Properties predicted by machine learning for real and hypothetical materials.

Calculations on Mn9Ge5Pb6Se4O25 [I4mm] with ML-r2SCAN+rVV10 yield a vib. free energy (1000 K) of -289 meV atom⁻¹.
Calculations on P63/mmc Co(10-10) on Pnma CaSnO3(001) with ML-r2SCAN+rVV10 with HSE06 band edges (remark: this method failed a lab check) yield a Schottky barrier to the valence band of 3.6 eV.